This document contains no calculations or measurements, only machine-learned estimates of what each named method would give. Some random noise has been added.

Next is a defect pair of a chromium substitutional on indium and interstitial ruthenium in CuAu-I ordered InGaAs2 (ordered alloy phase), where surrogate HSE06 puts the binding energy (positive if they attract) (between neutral defects) at about 1.16 eV.
With surrogate HSE06, the E<sub>b</sub> (isolated defects minus complex) for neutral pair from neutral constituents for Sc incorporated on the Sn sublattice adjacent to C incorporated on the Sn sublattice in cassiterite (tin dioxide) is 0.24 eV.
System: an Al–As defect pair (Alᵢ–As_O) in o-HfO₂ (#29); functional: surrogate HSE06; binding energy Eb (neutral defects, > 0 is attractive): about 3.4 eV.
Based on surrogate HSE06, the E_b (neutral pair from neutral constituents, energy released on pairing) for a nearest-neighbor Nb_Ca–F_i pair in calcium fluoride (Fm-3m) is estimated at 7.8 eV.
Next is a Na–Pd defect pair ($\mathrm{Na_{i}}$–$\mathrm{Pd_{i}}$) in rhombohedral perovskite LaAlO$_3$, where surrogate HSE06 puts the binding energy (neutral defects, energy cost of separating the pair) at 1.24 eV.
The entry for C on N's site next to interstitial Zn in BN (F-43m) records the surrogate HSE06 binding energy Eb (isolated defects minus complex) for neutral defects as about 4.21 eV.
Property: binding energy E_b for neutral defects (> 0 is attractive); system: an arsenic vacancy defect neighboring silver replacing gallium in CuAu-I ordered InGaAs2 (No. 115, alloy in an ordered configuration); surrogate HSE06 value: 1.6 eV.
The binding energy (positive if they attract) (between neutral defects) for a Te-on-S substitution paired with a Cr interstitial defect (Te_S–Cr_i) in molybdenite (molybdenum disulfide) (P6_3/mmc), according to surrogate HSE06, is -0.09 eV.
Property: complex binding energy (neutral defects, > 0 is attractive); system: Se_O–S_i in anatase titania (I4_1/amd, no. 141); surrogate HSE06 value: 0.5 eV.
Estimated binding energy (positive if they attract) (between neutral defects) for interstitial C next to interstitial Co in 2H-WS2 (P63/mmc) (surrogate HSE06): 0.6 eV.
According to surrogate HSE06, the E_b (neutral pair from neutral constituents, energy cost of separating the pair) for the lithium–barium complex (Li_Zr–Ba_Hf) in monoclinic ordered Hf0.5Zr0.5O2 (Pc, chemically ordered alloy) equals 0.83 eV.
The value we adopt for the surrogate HSE06 complex binding energy for neutral pair from neutral constituents (isolated defects minus complex) of the vacancy-Mn pair (V_Hf–Mn_i) in monoclinic HfO2 is about 9.4 eV.
